GeP₂ (Pnma)
functional: ML-r2SCAN+rVV10
average sound velocity: 2.8 km s⁻¹

V₉ZnOs₃ (Pm3̄n)
functional: ML-r2SCAN
average sound velocity: 3.6 km s⁻¹